These calculated values have been blurred a little, so none is exact

Ge in Fd-3m, 0 state of mobile interstitial O, diamond-cubic
functional: approximate HSE06
remark: At the highest saddle the closed shell isn't the lowest electronic state
diffusion barrier (in all three dimensions): 2.55 eV

BN in F-43m, interstitial Si diffusion, zinc-blende, charge 0
functional: approximate r2SCAN
remark: At the highest saddle the closed shell isn't the lowest electronic state
migration enthalpy (in all three dimensions): 5.86 eV

ZnS in F-43m, O migration by the interstitial mechanism, zinc-blende, charge 0
functional: approximate HSE06
hopping barrier for long-range diffusion (in all three dimensions): 1.9 eV

CdTe, substitutional Cl on the Te sublattice diffusing with a Te vacancy, q = +3, zinc-blende
functional: approximate HSE06
remark: The guest and the vacancy have formal charges of one sign, so they may repel, and be kept together only by the definition; The lowest form's or the saddle's largest moves, in the smaller cell and then in HSE06, add up to over 0.8 Å, so HSE06's value is less sure
rate-limiting migration barrier (in all three dimensions): 1.7 eV